Compound; Space group; Theory; Remark; Result
rhombohedral C5N4; R3c; ML-r2SCAN meta-GGA; -; high-frequency dielectric constant ε∞ 2.35
triclinic C30H18N6; P-1; ML-HSE06 hybrid DFT; -; predicted band gap 2.95 eV
TiO2-terminated BaTiO3 (001) covered by CoAl (110); -; ML-r²SCAN+rVV10; this method failed a lab check; work of interfacial separation per unit area 1.71 J m-2
a-Sn0.8Dy0.2O1.9/InAlAs2 interface; -; ML-r²SCAN with hybrid band edges; "a learned potential made the glass; this method failed a lab check; 4f levels left out"; ΔEc (insulator relative to the semiconductor) -0.88 eV